Surrogate-model predictions

ML-predicted HSE06 run on monoclinic HfO2, Se at a site normally held by O paired with one Ta atom in place of a host Hf atom at nearest-neighbour distance (remark: shallow levels aren't counted) finished: (+3/+1) level measured from the valence band maximum = 1.56 eV